These calculated values have been blurred a little, so none is exact

ferroelectric orthorhombic HfO2, nearest-neighbour pair of Mg occupying one Hf site and La substituting for Hf by approximate HSE06 (remark: the host may rearrange around Mg_Hf(+1)) -> binding energy (positive if they attract) (La_Hf(-1) + Mg_Hf(+1) → La_Hf–Mg_Hf(0)) 0.97 eV
ZnO [P63mc], 0 state of C_O with a neighbouring V_O, wurtzite by approximate r2SCAN -> migration barrier (in all three dimensions) 1.75 eV
h-BN, B on N's site by approximate HSE06 -> energy of the 0/-1 transition above the valence band top 3.34 eV
3C-SiC, B on C's site next to B on Si's site by approximate HSE06 -> pair binding energy (B_C(0) + B_Si(0) → B_C–B_Si(0)) 1.28 eV
La2O3 [P-3m1], Pd_i, q = 0, hexagonal by approximate HSE06 -> migration barrier (within the (0 0 1) plane) 0.22 eV
2H-WSe2 [P63/mmc], N substituting for Se paired with a P atom occupying a Se site by approximate HSE06 (remark: N_Se–P_Se(-2) has its parts in two layers) -> energy released by the reaction N_Se(-1) + P_Se(-1) → N_Se–P_Se(-2) 0.26 eV
wurtzite AlN, Be_Al-Be_Al complex by approximate HSE06 (remark: the host may rearrange around Be_Al–Be_Al(+1)) -> transition level above valence band (+1/-1) 0.33 eV
zinc-blende InP, S on P's site next to a vacancy of P by approximate HSE06 (remark: at or just beyond a band edge in HSE06) -> transition level above valence band (+4/+2) 0.14 eV
α-quartz GeO2 [P3121], Mg replacing a Ge atom by approximate HSE06 (remark: the host may rearrange around Mg_Ge(0)) -> ε(0/-1) − E_V 2.06 eV
bixbyite In2O3, one C atom in place of a host O atom directly beside Ga at a site normally held by In by approximate HSE06 (remark: the host may rearrange around C_O(+4)) -> defect-pair binding energy for C_O(+4) + Ga_In(0) → C_O–Ga_In(+4) 1.07 eV
MgO [Fm-3m], Zn_int, q = 0, rock-salt by approximate r2SCAN -> migration barrier (in all three dimensions) 0.84 eV
α-Al2O3, C at an O site next to an extra, interstitial Cu atom by approximate HSE06 (remark: a level of C_O–Cu_i may be missing) -> ε(0/-1) − E_V 4.88 eV
YF3 [Pnma], migration of interstitial Zn, orthorhombic, charge +2 by approximate HSE06 -> migration barrier (along [0 1 0]) 1.62 eV
Cu2O [Pn-3m], Li atom at an interstitial site carrying total charge +1, cuprite by approximate HSE06 -> migration enthalpy (in all three dimensions) 0.44 eV
cubic Y2O3, 1NN complex of the Ge_Y substitutional defect with a vacancy left by a missing O atom by approximate HSE06 -> stabilization energy of the pair in Ge_Y(+1) + v_O(0) → Ge_Y–v_O(+1) 1.84 eV
diamond cubic Si, single Ga atom replacing Si next to substitutional Ga on the Si site by approximate HSE06 -> location of ε(0/-1) above the valence band edge 0.41 eV
zinc-blende CdTe, P_Te-V_Cd complex by approximate HSE06 (remark: the host may rearrange around P_Te–v_Cd(0); P_Te–v_Cd can rearrange into a lower defect) -> binding energy for all-neutral constituents 0.84 eV
monoclinic ZrO2 [P21/c], Sc on Zr's site next to a vacancy of O by approximate HSE06 -> CBM-referenced depth of ε(+2/+1) 5.59 eV
InGaZnO4 [P2/m], N migration by the interstitial mechanism, ordered crystalline, charge +3 by approximate r2SCAN -> energy barrier for diffusion (excluding formation) (along [0 1 0]) 0.82 eV
β-Ga2O3, Ca_Ga-N_O complex by approximate HSE06 -> binding energy (positive if they attract) (Ca_Ga(-1) + N_O(+4) → Ca_Ga–N_O(+3)) 1.77 eV
rutile TiO2, Y(Ti) diffusing via V(Ti) with charge -5 by approximate HSE06 (remark: The guest and the vacancy have formal charges of one sign, so they may repel, and be kept together only by the definition) -> migration enthalpy (along [0 0 1]) 2 eV
SiGe, ordered as zinc blende (the real alloy is random), mobile interstitial Hf in the 0 charge state, unpaired electrons: 2 by approximate r2SCAN (remark: If the spin changes on the way, to 0 unpaired electrons, the barrier in HSE06 could be as low as 1.75 eV) -> hopping barrier for long-range diffusion (in all three dimensions) 2.05 eV
bulk 2H-MoS2, C_S-C_S complex by approximate HSE06 -> thermodynamic charge transition level (0/-1) from the valence band 0.54 eV
hafnon, HfSiO4, complex of substitutional B on the Si site and Y at a site normally held by Hf at nearest-neighbour separation by approximate HSE06 -> neutral-state association energy 1.77 eV